Estimates, from a fitted model

Each compound, then its ML-estimated lattice constant a [ångströms]
tetragonal BaLa2FeS5 [I4/mcm, no. 140] is 8.5
cubic Rb2AgBiF6 [Fm-3m, no. 225] is 9.2
K3SeH [Pm-3m] is 5.14
Mg0.7Ba0.3B2 [P6/mmm] is 3.64
hexagonal Cr2F7K3O2 [P6_3/mmc, no. 194] is 5.14
K25Ag3O18 [P-3] is 7.8
hexagonal K6HgO4 [P6_3mc, no. 186] is 8.3
hexagonal InS0.4Se0.6 [P6_3/mmc, no. 194] is 3.98
Mn0.98Fe0.02CoGe [P63/mmc] is 4.10
rhombohedral AlMo6Se8 [R-3, no. 148] is 10.7
cubic Ti3Pt0.39Au0.61 [Pm-3n, no. 223] is 5.31
hexagonal LuAlNi [P-6m2, no. 187] is 6.8
rhombohedral Rb3Li3Nb8P5O35 [R32, no. 155] is 8.5
tetragonal TlSi [I4_1/acd, no. 142] is 7.4
tetragonal LaNb2Ge2 [I4/mmm, no. 139] is 4.41
cubic Sr3Ru4Pb13 [Pm-3n, no. 223] is 8.8